tetragonal TaNiPd [P4/nmm, #129] by ML-r²SCAN => density ρ 13.4 g/cm³
rhombohedral MgCdTe2 [R3m, #160] by ML-r²SCAN => hole–LO-phonon Fröhlich coupling αh 0.95
SrH6F8 [P-62c] by ML-r²SCAN => mdh* 20.7 m₀
tetragonal CaMn6AlZn4 [I-4m2, #119] by ML-r²SCAN => optical reflectivity R at 650 nm 57.9 %
tetragonal Ca2PtAgN [P4/mmm, #123] by ML-r2SCAN+rVV10 => interband ε2 at 3 eV 7.31
Fm-3m Ca(111) on P63mc InN(0001)A by ML-r2SCAN+rVV10 => shortest interatomic distance across the interface 2.24 Å
orthorhombic BaCa2Zr3W3N12 [C222, #21] by ML-r²SCAN => C66 57.0 GPa
trigonal In7Sn14Ge9 [P-3m1, #164] by ML-r²SCAN => optical reflectivity R at 633 nm 60.1 %
Sr3B2N4 [F-43m] by ML-r²SCAN => volume per atom 17.1 A^3/atom
trigonal CsKFe2O4 [P3, #143] by ML-r²SCAN => largest atom-resolved magnetic moment 3.60 μB
monoclinic PrAgAu4 [C2/m, #12] by ML-r²SCAN => elastic modulus 60 GPa
SiO2-Bi2O3-Ta2O5 glass (molar ratio 66.7:28.7:4.7) by ML-r2SCAN+rVV10 (remark: a learned potential made the glass) => average distance between bonded atoms 1.979 Å
tetragonal Li6TaVS8 [P-4m2, #115] by ML-r²SCAN => conduction-band effective mass parallel to the ab plane 4.3 m₀
triclinic As16S17 [P1, #1] by ML-rev-vdW-DF2 => density ρ 3.18 g/cm³
hexagonal Zr6CuTe2 [P-62m, #189] by ML-r²SCAN => interband ε2 at 2 eV 20.8
orthorhombic Ti4SbS3 [Cmmm, #65] by ML-r²SCAN => ε″(633 nm) 15.3